CaAl2PtB [I4mm] by ML-r2SCAN → interband ε2 (1.5 eV) 18.1